Surrogate-model predictions

1. rhombohedral B6P(10-11) deposited on cubic Cs2GeF6(110): surrogate r2SCAN+rVV10 interface separation energy 0.97 J/m2
2. cubic FeCo(110) deposited on cubic KI(110): surrogate r2SCAN+rVV10 (remark: this method failed a lab check: work of separation) interface separation energy 0.57 J/m2
3. cubic Ge(111) deposited on trigonal Nd2O2S(0001): surrogate r2SCAN+rVV10 interface separation energy 0.76 J/m2
4. tetragonal Ca4As2O(001) deposited on rhombohedral Ga3PO7(11-20): surrogate r2SCAN+rVV10 interface separation energy 2.57 J/m2
5. tetragonal Zr9S2(001) deposited on orthorhombic InOF(011): surrogate r2SCAN+rVV10 (remark: this method failed a lab check: work of separation) interface separation energy 3.81 J/m2
6. Fm-3m NdTe(100) on Imm2 Cu2GeTe3(010): surrogate r2SCAN+rVV10 interface separation energy 0.8 J/m2
7. cubic TlCl(110) deposited on cubic ZnS(110): surrogate r2SCAN+rVV10 interface separation energy 0.64 J/m2
8. hexagonal Zr(0001) deposited on monoclinic MoO2(010): surrogate r2SCAN+rVV10 interface separation energy 4.01 J/m2
9. Cu(111) on OsO2(101) (rutile structure): surrogate r2SCAN+rVV10 (remark: this method has passed no lab check, and failed one on pairs that react) work of interfacial separation per unit area 1.84 J/m2
10. Cmcm YGe(111) on I4/mmm Na4OI2(001): surrogate r2SCAN+rVV10 (remark: this method failed a lab check: work of separation) interface separation energy 0.42 J/m2
11. cubic Na(111) deposited on cubic K2Te(111): surrogate r2SCAN+rVV10 (remark: this method failed a lab check: work of separation) interface separation energy 0.38 J/m2
12. tetragonal NbPd3(001) deposited on cubic TbZn(100): surrogate r2SCAN+rVV10 interface separation energy 3.8 J/m2
13. trigonal Ta2C(01-11) deposited on cubic Na(100): surrogate r2SCAN+rVV10 interface separation energy 1.1 J/m2
14. hexagonal Ho(0001) deposited on cubic TaN(100): surrogate r2SCAN+rVV10 interface separation energy 2.91 J/m2
15. orthorhombic ScGe(010) deposited on cubic HoTl(110): surrogate r2SCAN+rVV10 interface separation energy 1.77 J/m2
16. I4/mmm Sr4As2O(001) on Pm-3m Ca3PN(100): surrogate r2SCAN+rVV10 interface separation energy 0.94 J/m2